Estimated by a model fitted to DFT

{"formula": "monoclinic HfO2", "sg": "P21/c", "case": "complex of molybdenum on the hafnium site and an oxygen interstitial", "xc": "ML-HSE06", "remark": "shallow levels aren't counted", "ε(-2/-3) above the valence band maximum [eV]": 4.75}
{"formula": "4H-silicon carbide", "sg": "P6₃mc, No. 186", "case": "substitutional Se impurity at the Si site next to a substitutional vanadium impurity at the Si site", "xc": "surrogate DFT-HSE06", "complex binding energy (energy cost of separating the pair) for Se(Si)•• + vanadium(Si)• ⇌ (Se(Si)-vanadium(Si))••• [eV]": -0.76}